Estimated by a model fitted to DFT

Compound & Case & Functional & Remark & Result \\
\hline
sapphire (Al2O3) & substitutional P on the O site paired with a single Mo atom replacing Al at nearest-neighbour distance & ML-HSE06 & shallow levels aren't counted & +3/+2 level relative to the VBM 1.65 eV \\
polar orthorhombic HfO2 & F at a site normally held by O in the first coordination shell of B at a site normally held by Hf & ML-HSE06 & shallow levels aren't counted & transition level for +1/0 relative to the VBM 0.91 eV \\